Output of a DFT surrogate (not calculations):

1. ZrB2 on diamond(001): ML-DFT (r2SCAN) specific interfacial energy 4.56 J/m²
2. Ti2Pd3 on c-BN(001): ML-DFT (r2SCAN) specific interfacial energy 2.93 J/m²
3. ScPd/Ge(111): ML-DFT (r2SCAN) specific interfacial energy 0.05 J/m²
4. TaV2/β-Ga2O3(100): ML-DFT (r2SCAN) specific interfacial energy -1.38 J/m²
5. Ti2AlN/InP(001): ML-DFT (r2SCAN) specific interfacial energy -0.65 J/m²
6. Ag3Sn/ZnSe(001): ML-DFT (r2SCAN) specific interfacial energy 0.58 J/m²
7. Mo2C/Si(111), with Ge segregated at the interface: ML-DFT (r2SCAN) specific interfacial energy 1.15 J/m²
8. HfNi2Ga on AlSb(110): ML-DFT (r2SCAN) specific interfacial energy 0.56 J/m²
9. CuGa2/Si(001), with Al segregated at the interface: ML-DFT (r2SCAN) specific interfacial energy 0.74 J/m²
10. TiSi on diamond(111): ML-DFT (r2SCAN) specific interfacial energy 2.93 J/m²
11. Rh2Ge/Ge(110): ML-DFT (r2SCAN) specific interfacial energy 0.37 J/m²
12. Ti2AlN on AlN(0001): ML-DFT (r2SCAN) specific interfacial energy -0.46 J/m²